Estimated by a model fitted to DFT

## Nb$_2$C(100) on a Cr(100) substrate
surrogate r2SCAN+rVV10 results
work of separation: 3.4 J/m²